## LiCoO2(10-14)/SiC(110) (F-43m)
ML-r2SCAN+rVV10 with HSE06 band edges results
barrier height for holes going from LiCoO2 to SiC: -1.11 eV

## tetragonal BaTiO3(100)/BaZnF4(010)
ML-r2SCAN+rVV10 with HSE06 band edges results
barrier height for holes going from BaTiO3 to BaZnF4: 2.44 eV

## F-43m ZnSe(110) on R-3m B6As(10-11)
ML-r2SCAN+rVV10 with HSE06 band edges results
barrier height for holes going from ZnSe to B6As: -0.04 eV

## Ag3AsS3(11-20)/PtF4(110)
ML-r2SCAN+rVV10 with HSE06 band edges results
barrier height for holes going from Ag3AsS3 to PtF4: 1.73 eV

## P21/m TiS3(10-1) on Fd-3m Ge(111)
ML-r2SCAN+rVV10 with HSE06 band edges results
barrier height for holes going from TiS3 to Ge: -0.35 eV

## Si2N2O(010)/Ge(110)
ML-r2SCAN+rVV10 with HSE06 band edges results
barrier height for holes going from Si2N2O to Ge: -2.59 eV

## RuSi(100)/GeAsSe(001)
ML-r2SCAN+rVV10 with HSE06 band edges results
barrier height for holes going from RuSi to GeAsSe: 1.06 eV

## P-1 Ca2V2O7(001) on P4mm BaTiO3(100)
ML-r2SCAN+rVV10 with HSE06 band edges results
barrier height for holes going from Ca2V2O7 to BaTiO3: -0.66 eV

## Ba3SiO5(112)/SrNb2O6(010), fit 2
ML-r2SCAN+rVV10 with HSE06 band edges results
barrier height for holes going from Ba3SiO5 to SrNb2O6: 2.16 eV

## KMgF3(100)/GaAs(111)B
ML-r2SCAN+rVV10 with HSE06 band edges results
barrier height for holes going from KMgF3 to GaAs: -4.91 eV

## SmSI(0001)/Cs2SnCl6(110)
ML-r2SCAN+rVV10 with HSE06 band edges results
remark: 4f levels left out
barrier height for holes going from SmSI to Cs2SnCl6: 1.74 eV

## trigonal La2O3(0001)/Sr3Ti2O7(001)
ML-r2SCAN+rVV10 with HSE06 band edges results
barrier height for holes going from La2O3 to Sr3Ti2O7: -0.25 eV

## P-3m1 BaMg2As2(0001) on R-3 ZnGeO3(0001)
ML-r2SCAN+rVV10 with HSE06 band edges results
barrier height for holes going from BaMg2As2 to ZnGeO3: 3.60 eV

## rhombohedral Ga2O3(0001)/PbSe(100)
ML-r2SCAN+rVV10 with HSE06 band edges results
barrier height for holes going from Ga2O3 to PbSe: -3.07 eV

## I-42m Ag2ZnSnS4(001) on Fm-3m KF(100)
ML-r2SCAN+rVV10 with HSE06 band edges results
barrier height for holes going from Ag2ZnSnS4 to KF: 3.45 eV

## SrBr2(001)/InP(100), fit 2
ML-r2SCAN+rVV10 with HSE06 band edges results
barrier height for holes going from SrBr2 to InP: -2.13 eV

## La2O2S(0001)/Sr4P2O(001)
ML-r2SCAN+rVV10 with HSE06 band edges results
barrier height for holes going from La2O2S to Sr4P2O: -2.01 eV

## Pnma SnSe(100) on Fd-3m Si(110)
ML-r2SCAN+rVV10 with HSE06 band edges results
barrier height for holes going from SnSe to Si: -0.14 eV

## Fm-3m Rb2O(100) on F-43m GaAs(110), fit 2
ML-r2SCAN+rVV10 with HSE06 band edges results
barrier height for holes going from Rb2O to GaAs: 0.55 eV

## Cu2CdGeS4(110)/ScAuSn(110)
ML-r2SCAN+rVV10 with HSE06 band edges results
barrier height for holes going from Cu2CdGeS4 to ScAuSn: -1.33 eV

## Pmc21 InGaN2(100) [wurtzite (11-20)] on Cmcm Sr3Sn2O7(100)
ML-r2SCAN+rVV10 with HSE06 band edges results
barrier height for holes going from InGaN2 to Sr3Sn2O7: 2.45 eV

## YF3(010)/SrN6(113)
ML-r2SCAN+rVV10 with HSE06 band edges results
barrier height for holes going from YF3 to SrN6: -3.71 eV

## F-43m BN(110) on R-3c Al2O3(0001)
ML-r2SCAN+rVV10 with HSE06 band edges results
barrier height for holes going from BN to Al2O3: 0.62 eV

## R-3m GeSb2Te4(0001) on P-3m1 SnS2(0001)
ML-r2SCAN+rVV10 with HSE06 band edges results
barrier height for holes going from GeSb2Te4 to SnS2: 2.19 eV

## MgF2(110)/SnS(100)
ML-r2SCAN+rVV10 with HSE06 band edges results
barrier height for holes going from MgF2 to SnS: -6.64 eV

## Fm-3m LiCl(100) on P63/mmc WSe2(0001)
ML-r2SCAN+rVV10 with HSE06 band edges results
barrier height for holes going from LiCl to WSe2: -2.81 eV

## InGaAs2(100) [zincblende (110)]/Si(111), fit 2
ML-r2SCAN+rVV10 with HSE06 band edges results
barrier height for holes going from InGaAs2 to Si: -0.04 eV

## F-43m ThNiSn(110) on P4/nmm SmSF(001)
ML-r2SCAN+rVV10 with HSE06 band edges results
remark: 4f levels left out
barrier height for holes going from ThNiSn to SmSF: 2.08 eV

## BAs(110)/BaSrTi2O6(110) [perovskite (100)]
ML-r2SCAN+rVV10 with HSE06 band edges results
barrier height for holes going from BAs to BaSrTi2O6: 2.46 eV

## Y2SiO5(20-1)/GeSb2Te4(0001)
ML-r2SCAN+rVV10 with HSE06 band edges results
barrier height for holes going from Y2SiO5 to GeSb2Te4: -2.86 eV

## RuSb2(101)/cubic PbTiO3(110), fit 2
ML-r2SCAN+rVV10 with HSE06 band edges results
barrier height for holes going from RuSb2 to PbTiO3: 2.15 eV

## BaTi2O5(10-1)/tetragonal PbTiO3(100)
ML-r2SCAN+rVV10 with HSE06 band edges results
barrier height for holes going from BaTi2O5 to PbTiO3: -0.66 eV